Output of a DFT surrogate for possibly hypothetical materials:

| Formula | Space group | System | Theory | Remark | Result |
|---|---|---|---|---|---|
| orthorhombic LiAlSiO4 | No. 62 | O vacancy (V_{O}) | ML-DD-RSH-CAM | further charges may be stable | (+1/0) charge transition level above the VBM 5.25 eV |
| orthorhombic Sc5O2N3 | No. 71 | (011) surface plane | ML-DFT (r2SCAN) | - | electron work function 2.59 eV |